Neural-network predictions for possibly hypothetical materials (not calculations).

| crystal | space group | system | method | remark | result |
|---|---|---|---|---|---|
| melt-quenched amorphous 43.9Al₂O₃–44.6HfO₂–11.5BaO (mol%) | - | - | ML-r²SCAN+rVV10 | a learned potential made the glass | Young's modulus E 131 GPa |
| gallium(010)/delafossite-structured PdCoO₂(011̄2) | - | - | ML-r²SCAN+rVV10 | this method failed a lab check | ideal work of separation (W_sep) 2.01 J/m^2 |
| tetragonal FeRu₂Al₃ (111) | P4/mmm | - | ML-RPBE | - | RPBE adsorption energy of CO -1.92 eV |
| monoclinic TaSbO₄ | Cc | Cl-for-O substitution | an ML model of the study of a defect (r²SCAN, against HSE06's band edges) | further charges may be stable | E_f(defect) at EF = (EV + EC)/2 for the most favorable chemical potentials 1.49 eV |
| monoclinic Be₇Sn₇C₂N₁₆ | C2/m | - | ML-r2SCAN | - | isotopically pure average lattice thermal conductivity at 300 K (r2SCAN, BTE) 12.1 W/mK |
| CuZn(110) on Ti-ended Ti2SnC(0001) (211 MAX structure) | - | - | ML-r²SCAN+rVV10 | this method failed a lab check | ideal work of separation (W_sep) 4.01 J/m^2 |
| P6/mmm YGa2(10-11) on I41/a NbO2(101) | - | - | ML-r²SCAN+rVV10 | this method failed a lab check | separation work 1.52 J/m^2 |
| amorphous Na78H17O5 at 2.153 g/cm³ | - | - | ML-r2SCAN | a learned potential made the glass | static dielectric constant 11.1 |
| tetragonal In₄GaN₅ (101) | I4̄ | - | ML-r2SCAN | - | surface energy σ 1.84 J/m^2 |
| β-AlIn₀.₂₅Ga₀.₇₅O₃–β-Al₁.₅In₀.₂₅Ga₀.₂₅O₃ heterointerface (substrate: β-Al₀.₂₅In₀.₂₅Ga₁.₅O₃(010)) | - | - | an ML model of a dielectric-dependent hybrid with spin–orbit coupling | this method failed a lab check | VBM of β-AlIn₀.₂₅Ga₀.₇₅O₃ relative to β-Al₁.₅In₀.₂₅Ga₀.₂₅O₃ 0.12 eV |
| K5Rb5As4Pt2 | F-43m | - | ML-r²SCAN+rVV10 | - | bulk modulus B0 22.2 GPa |
| monoclinic Mg₂NbN₃ | C2/m | Mg on the Nb site | ML-HSE06 | further charges may be stable | charge-state transition level (0/1-) referenced to the VBM 0.00 eV |